Neural-network predictions for known or invented materials

With ML-r2SCAN+U, we obtain for ordered Ba₀.₅Ca₀.₅Al₂O₄ (P3̄m1) an average linear thermal expansivity at T = 300 K of 7 10⁻⁶/K.
Calculations on AlHf₂IrMn₂PtSn (R3m) with ML-r²SCAN yield an estimated band gap of 0.1 eV.
With an ML model of the study of a defect (r2SCAN, against HSE06's band edges), we obtain for H in an interstitial position in Ir₂S₄Zn (C2/m) (remark: further charges may be stable) a defect formation energy at mid-gap under the most favorable growth conditions of 1.4 eV.
Calculations on Ge₃₁Se₅₃Si₁₆ glass with ML-HSE06 (remark: a learned potential made the glass) yield an estimated bandgap energy with band tails omitted of 2.2 eV.
With an ML model of the study of a defect (r2SCAN+rVV10, against HSE06's band edges, with one trapped carrier's self-interaction removed), we obtain for Rh on Ge's site in GeS2 (P21/c) (remark: further charges may be stable) a defect formation energy at mid-gap under the most favorable growth conditions of 2.2 eV.
Calculations on Ru(0001) on a Nb₂C(0001) substrate with ML-r2SCAN+rVV10 (remark: this method failed a lab check) yield a separation work of 5.9 J/m^2.
Calculations on TiAl(101) on a LaPO₄(001) substrate with ML-r2SCAN+rVV10 with HSE06 band edges yield an electron injection barrier of 2.5 eV.
Calculations on Cr₃O₁₂Sr₅TeTi (P1̄) with ML-HSE06 yield an estimated band gap of 2.1 eV.
With ML-r2SCAN+D3, we obtain for As₂₅Ge₂₄Sb₁₃Se₅Te₃₃ glass (remark: a learned potential made the glass) a formation energy E_f of 0.1 eV/atom.
Calculations on amorphous In4Al3Se93 with ML-r2SCAN+rVV10 (remark: a learned potential made the glass) yield a ΔEf of 0.0 eV/atom.
With ML-optB86b-vdW, we obtain for SnGe2As3 (P-3m1) an enthalpy of formation of 0.0 eV/atom.
With ML-r2SCAN+rVV10, we obtain for Ba₀.₆₈La₀.₃₂OxNy glass (N/(N+O) = 0.31) (remark: a learned potential made the glass) a ΔEf of -2.3 eV/atom.
With ML-HSE06, we obtain for a Cl-for-O substitution in scheelite-type calcium tungstate (remark: further charges may be stable) a (+1/0) level relative to the valence band maximum of 3.8 eV.
Calculations on Se interstitial migration in SeTe₂Zn₃ (Imm2) (path: the easiest) with ML-HSE06 on a learned potential's paths yield a diffusion barrier of 0.5 eV.
With ML-r²SCAN, we obtain for CNi₂O(100) (Fd3̄m) an E_vac − EF of 4.9 eV.
Calculations on the C2/m TaTe₂(201̄)/P6₃/mmc Cr₂AlC(101̄0) interface, lattice match 3 with ML-r2SCAN+rVV10 (remark: this method failed a lab check) yield an ideal work of separation (W_sep) of 0.8 J/m^2.
Calculations on Bi(0001) on a Hf-terminated SrHfO₃(101) substrate with ML-r2SCAN+rVV10 with HSE06 band edges yield an electron injection barrier of 3.2 eV.
With ML-DD-RSH-CAM, we obtain for H in an interstitial position in N₃VZn₂ (Cmc2₁) (remark: further charges may be stable) a (+1/0) level relative to the valence band maximum of 2.0 eV.
Calculations on double perovskite Lu₂MnNiO₆(110) with ML-r2SCAN+U yield an ionization potential (IP) of 5.8 eV.
With ML-r2SCAN with HSE06 band edges, we obtain for VRh3 on AlN(10-10) (remark: this method failed a lab check) an electron injection barrier of 3.0 eV.
Calculations on CaCd₂O₈V₂ (I4₁/acd) with ML-r2SCAN+U yield an enthalpy of formation of -2.4 eV/atom.
With ML-r²SCAN, we obtain for B₂Ga₂In₆S₁₁ (R3̄) an enthalpy of formation of -0.6 eV/atom.
With ML-r2SCAN+rVV10 with HSE06 band edges, we obtain for Im3̄m K(110) on a Pnma LaBO₃(100) substrate, lattice match 2 (remark: this method failed a lab check) an electron injection barrier of 1.6 eV.
Calculations on GdO₃Rh (I4/mmm) with ML-r2SCAN, averaged at 300 K, over all directions yield a mean hole effective mass mh* of 1.7 mₑ.
With ML-r²SCAN, we obtain for AlCr₈Ti₃(112̄0) (R3m) a γ_surf of 3.0 J/m^2.
With ML-r²SCAN, we obtain for CoLa₄Sn₃ (Pmm2) an enthalpy of formation of -0.7 eV/atom.
Calculations on Ca2MgGe4 (Immm) with ML-r²SCAN yield a bare plasma frequency ωpl of 4.0 eV.
With ML-r²SCAN, we obtain for EuRh2As2 (I4/mmm) a B0 of 96 GPa.
Calculations on an As-for-Si substitution in zircon-type hafnium silicate with ML-r²SCAN (remark: further charges may be stable) yield a (+1/0) level relative to the valence band maximum of 4.4 eV.
With ML-r²SCAN, we obtain for Ga₈Sr₂TaTi (P3̄m1) a bare plasma frequency ωpl of 3.0 eV.
With ML-r2SCAN+rVV10, we obtain for the P6₃/mmc K₃Bi(101̄0)/F4̄3m InAs(110) interface (remark: this method failed a lab check) an ideal work of separation (W_sep) of 0.5 J/m^2.
Calculations on crystalline Mo3TaN4 on amorphous ZrO2 with 7 O/nm² between them with ML-r²SCAN (remark: a learned potential made the glass) yield an unrelaxed work of adhesion of 3.9 J/m^2.